Surrogate-model predictions

Hf(0001)/LiYF4(112) interface / ML-r2SCAN+rVV10 (remark: this method failed a lab check: a work of adhesion's change between two substrates) / work of separation 0.88 J/m²
DyH2(111)/CuSbS2(001) junction / ML-r2SCAN+rVV10 (remark: this method failed a lab check: work of separation) / work of separation 1.75 J/m²
K(110)/HfGeO4(001) interface / ML-r2SCAN+rVV10 (remark: this method failed a lab check: a work of adhesion's change between two substrates) / work of separation 0.73 J/m²
Sr(10-10)/zinc-blende BN(100) junction / ML-r2SCAN+rVV10 (remark: this method failed a lab check: work of separation) / work of separation 2.83 J/m²
PdTe(0001)/TaTe2(20-1) junction / ML-r2SCAN+rVV10 / work of separation 0.97 J/m²
NbSe2(0001)/SrNb4O6(001) junction / ML-r2SCAN+rVV10 / work of separation 1.49 J/m²
Im-3m Ta(100) on P4/nmm BaZrN2(001) / ML-r2SCAN+rVV10 (remark: this method failed a lab check: work of separation) / work of separation 1.5 J/m²
CuTe(001)/ZnSiN2(100) junction / ML-r2SCAN+rVV10 (remark: this method failed a lab check: work of separation) / work of separation 0.43 J/m²
Pm-3m YZn(100) on C2221 Y3TaO7(100) / ML-r2SCAN+rVV10 (remark: this method failed a lab check: work of separation) / work of separation 1.57 J/m²
VB2(10-11)/La2O2S(01-11) junction / ML-r2SCAN+rVV10 (remark: this method failed a lab check: work of separation) / work of separation 1.06 J/m²
Ni3P(110)/KCl(110) junction / ML-r2SCAN+rVV10 (remark: this method failed a lab check: work of separation) / work of separation 0.54 J/m²
P63/mmc Cr2AlC(0001) on P-31c Ti6O(0001) / ML-r2SCAN+rVV10 / work of separation 5.35 J/m²